{"compound": "BeCu₂SiTe₄", "space_group": "I-42m, No. 121", "method": "ML-r²SCAN+rVV10 shifted to the HSE06 gap", "refractive index at 589 nm (across c)": 3.3}
{"compound": "CaCl₆Pu", "space_group": "R-3, No. 148", "method": "ML-r²SCAN+rVV10 shifted to the HSE06 gap", "refractive index at 589 nm (across c)": 1.9}
{"compound": "MgSb₂Te₄", "space_group": "R-3m, No. 166", "method": "ML-r²SCAN+rVV10 shifted to the HSE06 gap", "refractive index at 589 nm (across c)": 5.8}
{"compound": "AgFSrTe", "space_group": "P-6, No. 174", "method": "ML-r²SCAN+rVV10 shifted to the HSE06 gap", "refractive index at 589 nm (across c)": 2.7}
{"compound": "Ca₃Lu₂MoO₉", "space_group": "P-3m1, No. 164", "method": "ML-r²SCAN shifted to the HSE06 gap", "refractive index at 589 nm (across c)": 2.2}
{"compound": "ordered Sr₀.₅Ca₀.₅S", "space_group": "R-3m, No. 166", "method": "ML-r²SCAN+rVV10 shifted to the HSE06 gap", "refractive index at 589 nm (across c)": 2.2}
{"compound": "Ba2OF2", "space_group": "I4/mmm", "method": "ML-r²SCAN shifted to the HSE06 gap with spin–orbit coupling", "refractive index at 589 nm (across c)": 1.7}
{"compound": "Ac₂N₂O₂Zr", "space_group": "I4/mmm, No. 139", "method": "ML-r²SCAN shifted to the HSE06 gap", "refractive index at 589 nm (across c)": 2.6}